Output of a DFT surrogate (not calculations).

At the ML-DFT (r2SCAN) level, Ga₈CuSnPdRh (P4₂/mmc) shows a cohesive energy with SOC of 3.39 eV atom⁻¹.